ML estimates for real and hypothetical materials (not first-principles results).

compound  space group  system  functional  remark  result
MnPd12Bi3  P4/mmm  -  ML-r²SCAN  -  lowest plasmon energy 15.1 eV
Mg2GeO4  Fd-3m  Br on O's site  ML-r²SCAN with HSE06 band edges  further charges may be stable  trap depth E_c − E_t (+/0) 0.83 eV
aluminum trifluoride  R3m  -  ML-r²SCAN  -  Pugh's ductility index (B/G) 0.951
I4/mcm V5Si3(100) on P4/nmm TaMoN(001)  -  -  ML-r²SCAN+rVV10  -  minimum atom–atom distance between film and substrate 1.96 Å
Ho₄TiSi₃  I4/mcm  -  ML-r²SCAN  -  density of states at the Fermi level 0.558 per eV per atom
Mn₂S₂Br₅O₅  P1̄  -  ML-r²SCAN+U  -  second-order elastic constant C44 9.1 GPa
GaP₀.₈₁₂₅As₀.₁₈₇₅–GaP₀.₈₇₅As₀.₁₂₅ heterointerface (substrate: GaAs(001))  -  -  ML-HSE06+SOC  -  predicted E_g(GaAs₀.₁₂₅P₀.₈₇₅) 1.57 eV
C2H2BIF3N  P-1  -  ML-r²SCAN+rVV10 shifted to the HSE06 gap  -  Δn(589 nm) 0.46
Pd2Ni9Sn  P4/mmm  -  ML-r²SCAN  -  N(E_F) 1.09 per eV per atom
Sr3In2P4  C2/c  at 300 K  ML-r²SCAN+rVV10  -  lattice thermal conductivity along the c axis 1.71 W/mK
La₆N₃Se₄Cl  Pnma  -  ML-r²SCAN  -  density 5.78 g cm⁻³
Hf3TaRu4  P4/mmm  -  ML-r²SCAN  -  second-order elastic constant C66 89.6 GPa
TmCoO₄  I4₁22  -  ML-r²SCAN+U and HSE06  -  largest shear piezoelectric modulus d 1.90 pC/N
Ba₂Nb₂S₇  Cmc2₁  -  ML-r²SCAN  -  largest shear piezoelectric modulus d 42 pC/N
Ba₂Sr₃CaIn₃Au₃  R3m  -  ML-r²SCAN  -  Debye-averaged speed of sound 1.49 km/s
Sr₃Mg₂Pd₃  P6₃/mcm  -  ML-r²SCAN  -  interband ε_2 at 0.5 eV 77
Cr₃Si₄O₁₂  R32  -  ML-r²SCAN+U  -  Debye-averaged speed of sound 5.13 km/s
HgBeF₄  Cm  -  ML-r²SCAN+U shifted to the HSE06 gap  -  Abbe number (ν_d) 46.0
Zr₁₁Ti₃CoSb₂Se₁₈  F4̄3m  -  ML-r²SCAN  -  reflectance at 633 nm 36.2 %
Sr2Nb2O7  Cmc21  -  ML-r²SCAN  -  highest infrared-active longitudinal optical mode frequency 893 cm^-1
Cd₂OS  I4̄2d  -  ML-r²SCAN shifted to the HSE06 gap  -  n(589 nm) 2.44
58.1Al₂O₃–16.2B₂O₃–16.2Na₂O–9.5GeO₂ glass (mol%)  -  -  ML-r²SCAN with HSE06's shift  a learned potential made the glass; this method failed a lab check  n at 633 nm 1.589
potassium bismuth tungstate  P3̄m1  -  ML-r²SCAN  -  phonon contribution to the static permittivity 8.5
Ca₁₂Mn₆O₂₃  P1̄  -  ML-r²SCAN+U  -  electron density-of-states effective mass 2.7 m_e